Output of a DFT surrogate for known or invented materials

Compound & Space group & Method & Remark & Result \\
\hline
orthorhombic Bi2Sn3AuSr3 & Pmm2 & ML-r2SCAN+rVV10 & - & formation energy -0.6 eV/atom \\
tetragonal Sn3Ag7Al8Y4 & P4/nmm & ML-r²SCAN & - & bare plasma frequency ω_pl 3.6 eV \\
tetragonal Ag8MnMgBa2 & P-4m2 & ML-r²SCAN & - & incompressibility 53 GPa \\
monolayer Bi2Te3 on Sn(101) & - & ML-r2SCAN+rVV10 with HSE06 band edges & this method failed a lab check & Schottky barrier Φ_n -0.7 eV \\